Within ML-HSE06 + spin-orbit coupling, the InGaP (In fraction 0.375)/AlGaP (Al fraction 0.1875) heterojunction, pseudomorphic on GaAs0.0625P0.9375(001) (remark: this method failed a lab check) is found to have a barrier height for holes going from In0.375Ga0.625P to Al0.1875Ga0.8125P of 0.28 eV.
Within ML-HSE06 + spin-orbit coupling, the GaP/AlGaP (Al fraction 0.875) heterojunction, pseudomorphic on Al0.3125Ga0.6875P(001) (remark: this method failed a lab check) is found to have a barrier height for holes going from GaP to Al0.875Ga0.125P of 0.53 eV.
Within ML-HSE06 + spin-orbit coupling, the InGaP (In fraction 0.5)/ZnCdS (Zn fraction 0.5) heterojunction, pseudomorphic on GaAs(001) (remark: this method failed a lab check) is found to have a barrier height for holes going from In0.5Ga0.5P to Zn0.5Cd0.5S of 0.97 eV.
Within ML-HSE06 + spin-orbit coupling, the InGaAs (In fraction 0.3125)/InAlAs (In fraction 0.25) heterojunction, pseudomorphic on GaAs(001) (remark: this method failed a lab check) is found to have a barrier height for holes going from In0.3125Ga0.6875As to In0.25Al0.75As of 0.44 eV.
Within ML-HSE06 + spin-orbit coupling, the AlP/SiSn (Sn fraction 0.125) heterojunction, pseudomorphic on Si0.75Ge0.25(001) (remark: this method failed a lab check) is found to have a barrier height for holes going from AlP to Si0.875Sn0.125 of -1.19 eV.
the InAs/In0.9375Al0.0625As0.6875P0.3125 heterojunction, pseudomorphic on InP(110) was studied in ML-HSE06 + spin-orbit coupling (remark: this method failed a lab check), where its barrier height for holes going from InAs to In0.9375Al0.0625As0.6875P0.3125 equals 0.23 eV.
Within ML-HSE06 + spin-orbit coupling, the In0.25Ga0.75As0.3125Sb0.6875/Cd0.5625Mg0.4375S0.6875Te0.3125 heterojunction, pseudomorphic on InP(001) (remark: this method failed a lab check) is found to have a barrier height for holes going from In0.25Ga0.75As0.3125Sb0.6875 to Cd0.5625Mg0.4375S0.6875Te0.3125 of 1.40 eV.
Within ML-HSE06 + spin-orbit coupling, In0.25Ga0.75As0.75Sb0.25/In0.6875Al0.3125P on InP(110) (remark: this method failed a lab check) is found to have a barrier height for holes going from In0.25Ga0.75As0.75Sb0.25 to In0.6875Al0.3125P of 0.77 eV.
Within ML-HSE06 + spin-orbit coupling, the In0.375Ga0.625As0.4375Sb0.5625/AlGaSb (Al fraction 0.8125) heterojunction, pseudomorphic on GaSb(001) (remark: this method failed a lab check) is found to have a barrier height for holes going from In0.375Ga0.625As0.4375Sb0.5625 to Al0.8125Ga0.1875Sb of 0.17 eV.
Within ML-HSE06 + spin-orbit coupling, the SiGe (Ge fraction 0.75)/SiGe (Ge fraction 0.90625) heterojunction, pseudomorphic on Si0.75Ge0.25(001) (remark: this method failed a lab check) is found to have a barrier height for holes going from Si0.25Ge0.75 to Si0.09375Ge0.90625 of -0.17 eV.
Within ML-HSE06 + spin-orbit coupling, the AlAs/In0.625Al0.3125Ga0.0625P heterojunction, pseudomorphic on AlAs0.75P0.25(110) (remark: this method failed a lab check) is found to have a barrier height for holes going from AlAs to In0.625Al0.3125Ga0.0625P of 0.01 eV.
Zn0.5Cd0.5Se/In0.375Al0.625As0.6875Sb0.3125 on InP(001) was studied in ML-HSE06 + spin-orbit coupling (remark: this method failed a lab check), where its barrier height for holes going from Zn0.5Cd0.5Se to In0.375Al0.625As0.6875Sb0.3125 equals -1.02 eV.